## K2RuCl6 (potassium hexachlororuthenate(IV)) (P21/c)
ML-r2SCAN shifted to the HSE06 gap results
refractive index at 589 nm: 2.11

## Cu4VP10 (Amm2)
ML-r2SCAN results
elastic modulus c13: 55 GPa